formula  symmetry  theory  effective mass of electrons [m₀]
SrGa2S2Se2  Cccm  ML-r²SCAN+rVV10  0.4
Ga1 Gd1 O16 Rb2 Se4  P1, No. 1  ML-r2SCAN  0.6
S6 Sc1 Sr2 Ta1  P21/c, No. 14  ML-r2SCAN  0.5
Ba5 K1 Nb8 O26 Tl1  P2, No. 3  ML-r2SCAN  0.7
Mg3 Se2 Te1  Cc, No. 9  ML-HSE06 with spin-orbit coupling where it matters, over all directions  0.22
B4 F4 H16 P4  P21/m, No. 11  ML-r²SCAN+rVV10  1.1
Be1 K1 Lu1 Se3  Cmcm, No. 63  ML-r²SCAN+rVV10  0.6
Br4 K2 Mn1  P21/m, No. 11  ML-r²SCAN+U+rVV10  0.5